Surrogate-model predictions for known or invented materials.

ML-r2SCAN+rVV10 run on double-layer AgBiP₂Te₆ (remark: this method failed a lab check) finished: interlayer separation energy = 0.297 J/m2
ML-r2SCAN+U run on Ca7TiC3O14 (Pna21) finished: conduction-band effective mass = 10.3 m0
ML-DFT-r2SCAN run on tetragonal barium hafnium thorium nitride Ba₂HfThN₄ (P4mm, No. 99), T = 300 K finished: lattice contribution to thermal conductivity in the isotopically pure limit = 4.1 W/m·K
ML-r2SCAN+D3 run on melt-quenched amorphous Ge₃₁S₃₇Se₁₆Si₁₆ (remark: a learned potential made the glass) finished: formation energy per atom = -0.30 eV/atom
ML-r2SCAN, quasi-harmonic to first order run on Ba24Pd3RuO31S (P4mm) finished: α_V/3 at 300 K (r2SCAN) = 13.3 ppm/K
ML-r2SCAN with hybrid band edges run on a-Ga₀.₉Be₀.₁O₁.₄₅/monolayer MoTe₂ heterojunction (remark: a learned potential made the glass; this method failed a lab check) finished: electron tunneling barrier = -0.20 eV
ML-DFT-r2SCAN run on rhombohedral Mg₄P₆N₁₂Te(112̄0) slab (R3m, No. 160) finished: VBM depth below vacuum = 5.26 eV
ML-r2SCAN+rVV10 run on trigonal francium potassium lead arsenide FrKPb₂As₂ (P3m1, No. 156) finished: conduction-band effective mass = 0.28 m0
ML-DFT-r2SCAN run on trigonal Sc₃Sb₂Te (P3̄m1, No. 164) finished: B_0 = 69 GPa
ML-DFT-r2SCAN run on orthorhombic iron nickel silicide FeNi₃Si₂ (Pmc2₁, No. 26) finished: estimated band-gap energy = 0.00 eV
ML-r2SCAN with HSE06 band edges run on RuO₂/4H-SiC(0001̄) stack (remark: this method failed a lab check) finished: Schottky barrier to the conduction band = 1.96 eV
ML-r2SCAN+rVV10 run on melt-quenched amorphous Zr₀.₅₉Ti₀.₄₁OxNy (N/(N+O) = 0.5) (remark: a learned potential made the glass) finished: material density = 5.10 g/cm^3
ML-r2SCAN+rVV10 run on monoclinic Cu₃TaSe₂S₂ (Cc, No. 9), temperature: 300 finished: direction-averaged phonon thermal conductivity of the isotopically pure crystal at 300 K from the Boltzmann transport equation with r2SCAN = 4.0 W/m·K
ML-r2SCAN with HSE06's shift run on melt-quenched amorphous Sn₀.₇₅In₀.₁₃Ga₀.₀₈Zn₀.₀₄O₁.₈₅₅ (remark: a learned potential made the glass; this method failed a lab check) finished: estimated optical band gap E_g from the Tauc plot = 2.20 eV
ML-DFT-r2SCAN run on trigonal ordered Hf₀.₂₅Zr₀.₇₅Al₂ (P3m1, No. 156) finished: estimated band-gap energy = 0.00 eV
ML-r2SCAN+rVV10 run on Cs12Rb3Te3AsP9 (P3m1) finished: estimated band-gap energy = 0.00 eV
ML-DFT-r2SCAN run on tetragonal Ti-Ir-Au compound Ti₄Ir₈Au₃ (I4mm, No. 107) finished: shear modulus μ = 115 GPa
ML-DFT-r2SCAN run on cubic K₃P₆N₁₁(111) slab (P4₁32, No. 213) finished: VBM depth below vacuum = 4.30 eV
ML-DFT-r2SCAN run on NbCr₂/AlGaN₂(101̄0) stack finished: interface energy per unit area = 1.40 J/m2
ML-r2SCAN+rVV10 run on CaGaAlSe4 (P4/nbm) finished: conduction-band effective mass = 0.34 m0
ML-r2SCAN+rVV10 run on tetragonal LiSiBS₄(130) slab (I4̄, No. 82), from the bulk band edges finished: VBM depth below vacuum = 6.95 eV
ML-r2SCAN+rVV10 run on cubic yttrium scandium nickel telluride Y₃ScNi₂Te₁₂ (Fd3̄m, No. 227) finished: ω_p = 2.52 eV
ML-DFT-r2SCAN run on cubic nickel copper silicide Ni₃CuSi₈ (Pm3̄m, No. 221) finished: B_0 = 159 GPa
ML-r2SCAN+rVV10 run on orthorhombic In₁₂Ag₂SO₉ (Pnnm, No. 58), T = 300 K finished: lattice contribution to thermal conductivity in the isotopically pure limit = 2.56 W/m·K